# Neural-network predictions for known or invented materials (not first-principles results)

Calculations on Pt6SnGa (space group #10) with ML-r²SCAN yield an absorptive part of the interband relative permittivity at 1 eV of 28.1.
With ML-r2SCAN+U, we obtain for Mn2IrO6 (space group #60) an absorptive part of the interband relative permittivity at 1 eV of 12.3.
Calculations on BaSr3La11Ga9 (space group #167) with ML-r²SCAN yield an absorptive part of the interband relative permittivity at 1 eV of 35.1.
Calculations on Pd2MgIn (space group #59) with ML-r²SCAN yield an absorptive part of the interband relative permittivity at 1 eV of 8.7.